Estimates, from a fitted model

Table. ML-estimated volume per atom [Å³ per atom].
Mg0.7Ni1.3SiO4: 9.83
Ga2Ba3Br2O5: 20.8
PtYSi: 18.38
Co3Ba: 18.67
SiW: 13.92
RbAsCl2O4: 20.3
Tl2Pd0.25Pr0.75: 26.0
sodium metaplumbate: 12.94
osmium disilicide: 13.99
Ta6BaSe8: 22.2
Ag4CaP3: 18.69
AlSi4: 18.92
ZnTl4Te3: 30.8
Hg4Pd: 22.8
K2H2SeBr4O2: 23.5
TlSnBiS5: 25.1
NiFeSr3O6: 13.28
W3SeCl7: 23.5
RuBa2GdZn2O8: 14.02
Ru21B6W2: 12.24
hexagonal GdH3Se3 (P6_3/m, hexagonal): 18.28
Hg3F4O: 14.53
Lu2Pd3Al4: 17.53
SrI2P2O10: 14.51